Estimates, from a fitted model

For each compound: ML-estimated lattice constant c [nm]; ML-estimated Debye temperature [K]; ML-estimated Young modulus [gigapascals]; ML-estimated atomic volume Ω [Å³/atom]; ML-estimated heat conductivity [W/(m K)]
rhombohedral CuCoF6 (copper cobalt fluoride) (R-3) | 1.300 355 67 11.84 3.4
tetragonal BiCuO2 (bismuth copper oxide) (I-42d) | 1.042 239 67 15.61 1.6
tetragonal Bi0.92Sb1.08YO4Cl (P4/mmm) | 0.912 317 100 16.22 1.7
LuSi2As2 (I4/mmm) | 1.421 325 130 20.2 16
HoTlAu (P-62m) | 0.3854 192 110 22.6 13
Er2CSe (P63/mmc) | 1.383 340 160 19.62 9
tetragonal Sr0.08Ca1.92Cu6P5 (strontium calcium copper phosphide) (I4/mmm) | 1.466 302 130 15.29 46
LaLuCo5 (P63/mmc) | 1.172 243 100 15.71 12
rhombohedral Na0.94Zr0.2Ni0.8O2 (sodium zirconium nickel oxide) (R-3m) | 2.095 489 150 10.52 3.5
tetragonal La-Tl-In compound La5Tl2.9In0.1 (I4/mcm) | 0.979 150 52 32.8 0.9
tetragonal OPSbTb (P4/nmm) | 1.160 260 80 20.2 9
tetragonal K0.36Sr0.64Fe2As2 (potassium strontium iron arsenide) (I4/mmm) | 1.502 268 80 19.54 2.5
trigonal Na2PtN2 (sodium platinum nitride) (P-3m1) | 0.704 323 100 13.90 6.7
KSrSb (P-62m) | 0.634 207 39 37.0 1.4
hexagonal GdRu3Si2 (P6/mmm) | 0.4236 386 230 15.72 14
tetragonal Au-Co-Ga-La compound Au2CoGaLa (P4/nmm) | 0.767 198 90 19.17 13